Surrogate-model predictions

## InGaZnO4, mobile interstitial S with charge -2, ordered crystalline
ML-predicted r2SCAN results
long-range migration barrier: 1.14 eV

## wurtzite GaN (space group P63mc), nearest-neighbor pair of an extra, interstitial carbon atom and the gallium vacancy
ML-predicted HSE06 results
binding energy (positive if they attract) (Fermi level at the valence band's top): 3.63 eV

## α-Al2O3, single Al vacancy and substitutional Li on the Al site side by side
estimated HSE06 results
remark: shallow levels aren't counted
-3/-4 transition level relative to the CBM (downward): 5.55 eV

## zinc-blende gallium antimonide, vanadium hopping between interstitial positions, net charge 0
ML-estimated HSE06 results
migration barrier: 0.97 eV

## β-Ga2O3, complex of Mg at a site normally held by Ga and interstitial Co at nearest-neighbour separation
ML-predicted HSE06 results
remark: shallow levels aren't counted
E(+1/0) − E_VBM: 3.02 eV

## 4H-SiC (space group P63mc), Sb_Si-C_i pair
ML-estimated HSE06 results
remark: shallow levels aren't counted
0/-1 level, VBM-referenced: 2.18 eV

## Si2N2O (space group Cmc21), P migration by the interstitial mechanism, orthorhombic, charge +5
ML-HSE06 results
migration barrier: 2.03 eV

## quartz-type GeO2, nearest-neighbor pair of a Cr atom at an interstitial site and a Ta atom occupying a Ge site
ML-predicted HSE06 results
remark: shallow levels aren't counted
+1/0 transition level relative to the CBM (downward): 0.91 eV

## C, interstitially diffusing Re carrying total charge 0, diamond-cubic
ML-estimated HSE06 results
migration energy: 3.34 eV

## MgO (space group Fm-3m), extra Cr atom between lattice sites next to Fe substituting for Mg
ML-estimated HSE06 results
remark: shallow levels aren't counted
transition level below conduction band (+3/+2): 4.47 eV

## Si-I, Sn-on-Si substitution directly beside one Au atom in place of a host Si atom
estimated HSE06 results
charge-conserving binding energy for Au_Si(0) + Sn_Si(0) → Au_Si–Sn_Si(0): 0.22 eV

## monoclinic HfO2, extra Cr atom between lattice sites directly beside an extra O atom between lattice sites
ML-predicted HSE06 results
remark: shallow levels aren't counted
+3/+2 level relative to the VBM: 1.19 eV

## ZrO2 (space group P42/nmc), +1 state of interstitial Cr atoms, tetragonal
ML-r2SCAN results
migration energy: 2.19 eV

## Hf0.5Zr0.5O2 in hafnia's polar orthorhombic form, with Hf and Zr in alternate (001) planes, lutetium in place of one hafnium atom paired with tantalum on the zirconium site
estimated HSE06 results
remark: shallow levels aren't counted
ε(-1/-2) referenced to the valence band edge: 5.28 eV

## zinc-blende ZnSe, nearest-neighbour pair of Mg occupying one Zn site and one Ca atom in place of a host Zn atom
estimated HSE06 results
binding energy evaluated at the conduction band's bottom: 0.03 eV

## w-AlN, C on N's site next to interstitial Fe
ML-estimated HSE06 results
remark: shallow levels aren't counted
+2/+1 charge-state transition energy above the VBM: 1.15 eV